Estimates from a network trained on simulations for real and hypothetical materials (not calculations).

F1 Ga1 Ge1 Sr1(103) surface (#129) / ML-r2SCAN / E_surf 0.62 J/m^2
Ir (Im-3m), dilute Ga solute / ML-r2SCAN / enthalpy of dissolution of the solute from its elemental form -0.56 eV